Machine-learning estimates (not calculations)

ML-r2SCAN+rVV10 predicts that 67.5SiO2–23.2Al2O3–9.3B2O3 glass (mol%) (remark: a learned potential made the glass) has a formation energy per atom (E_form) of -2.95 eV/atom.
ML-HSE06 + SOC predicts that the GaAs0.375Sb0.625/In0.9375Ga0.0625P heterojunction, pseudomorphic on ZnTe(110) (remark: this method failed a lab check) has an Ec(In0.9375Ga0.0625P) - Ec(GaAs0.375Sb0.625) of -0.20 eV.
ML-r²SCAN gives BaCu2P2 (space group P4/nmm, #129) an estimated VBM–CBM gap of 0.00 eV.
ML-r²SCAN gives the (001) surface plane of LuSbO4 (space group I4_1/a, #88) an ionization potential of 7.64 eV.
ML-HSE06 + SOC predicts that the GaSb/In0.6875Al0.3125As0.875P0.125 heterojunction, pseudomorphic on AlAs0.375Sb0.625(001) (remark: this method failed a lab check) has an Ec(In0.6875Al0.3125As0.875P0.125) - Ec(GaSb) of -0.55 eV.
ML-r²SCAN predicts that VRh3 on 3C-SiC(110) has an interfacial energy of 1.67 J/m².
ML-r²SCAN predicts that TbPt4In (space group F-43m) has a compression modulus of 179 GPa.
ML-HSE06 + SOC gives the In0.1875Ga0.8125As0.0625Sb0.9375/InAs0.5Sb0.5 heterojunction, pseudomorphic on Al0.125Ga0.875Sb(110) (remark: this method failed a lab check) an Ec(InAs0.5Sb0.5) - Ec(In0.1875Ga0.8125As0.0625Sb0.9375) of -0.40 eV.
ML-PBEsol gives the (001) surface plane of Y3SbSe2 (space group I4/mmm, #139) a vacuum work function of 2.95 eV.
ML-r2SCAN+D3 gives Ga20Sb25S55 glass (remark: a learned potential made the glass) an estimated band gap excluding tail states of 1.68 eV.
ML-r2SCAN+rVV10 predicts that the HfSi2(101)–Y(0001) interface (remark: this method failed a lab check) has a work of separation of 3.20 J/m².
ML-r²SCAN gives Ta2NbB4W3 (space group Pmc2_1, #26) a compression modulus of 318 GPa.